Output of a DFT surrogate for materials that may not exist (not calculations).

Ga2In2TeS8 (space group #68) by ML-DFT-r2SCAN → highest phonon frequency 410 cm-1
AlGaAg2Se4 (space group #82) by ML-r2SCAN+rVV10 → highest phonon frequency 373 cm-1
Nb3CoO6 (space group #182) by ML-DFT-r2SCAN → highest phonon frequency 701 cm-1
FeMnF6 (space group #5) by ML-r2SCAN+U → highest phonon frequency 671 cm-1
Al2SiO6Li2 (space group #15) by ML-DFT-r2SCAN → highest phonon frequency 1109 cm-1
Zn4P6N12S (space group R3m) by ML-DFT-r2SCAN → highest phonon frequency 1232 cm-1
SnCoY (space group #129) by ML-DFT-r2SCAN → highest phonon frequency 221 cm-1
Al12CuTi (space group #38) by ML-DFT-r2SCAN → highest phonon frequency 400 cm-1
La5AsS4 (space group #12) by ML-r2SCAN+rVV10 → highest phonon frequency 274 cm-1
CoTaSn4 (space group P4/mmm) by ML-DFT-r2SCAN → highest phonon frequency 225 cm-1
YCrBi2O6 (space group #148) by ML-r2SCAN+U → highest phonon frequency 648 cm-1
TaFrTeO6 (space group #149) by ML-DFT-r2SCAN → highest phonon frequency 772 cm-1
FeYGe2O7 (space group #12) by ML-DFT-r2SCAN → highest phonon frequency 900 cm-1
Al2Cu3Si3O12 (space group #230) by ML-r2SCAN+U → highest phonon frequency 1045 cm-1
Ce3Sc6Si8Ni16Ge2 (space group Pmmm) by ML-DFT-r2SCAN → highest phonon frequency 399 cm-1
TaCrCa2O6 (space group #194) by ML-r2SCAN+U → highest phonon frequency 884 cm-1
UK3Te4 (space group #13) by ML-DFT-r2SCAN → highest phonon frequency 174 cm-1
BaMg2C2O6F2 (space group #166) by ML-r2SCAN+rVV10 → highest phonon frequency 1569 cm-1
Fe2BaKAs2O12 (space group #2) by ML-r2SCAN+U → highest phonon frequency 974 cm-1
Ni2KSF9 (space group #122) by ML-DFT-r2SCAN → highest phonon frequency 766 cm-1
Pd2HgMgLa6Ba2O15 (space group #127) by ML-DFT-r2SCAN → highest phonon frequency 710 cm-1
RuZr (space group #63) by ML-DFT-r2SCAN → highest phonon frequency 250 cm-1
NaHSO4 (space group #11) by ML-DFT-r2SCAN → highest phonon frequency 3150 cm-1
AlBa2NaO4 (space group #198) by ML-DFT-r2SCAN → highest phonon frequency 808 cm-1
Pt2PaCoO6 (space group #65) by ML-r2SCAN+U → highest phonon frequency 758 cm-1
Tl4ScSb7P2 (space group #5) by ML-r2SCAN+rVV10 → highest phonon frequency 341 cm-1
MoMgSrBaO6 (space group #216) by ML-DFT-r2SCAN → highest phonon frequency 815 cm-1
In2Zn3Se6 (space group #146) by ML-r2SCAN+rVV10 → highest phonon frequency 253 cm-1
Fe2PrGe2 (space group #139) by ML-DFT-r2SCAN → highest phonon frequency 268 cm-1
CaSrSi (space group #62) by ML-DFT-r2SCAN → highest phonon frequency 273 cm-1
PrOCl (space group P41212) by ML-DFT-r2SCAN → highest phonon frequency 556 cm-1
HgZnSi2As3P (space group P1) by ML-r2SCAN+rVV10 → highest phonon frequency 456 cm-1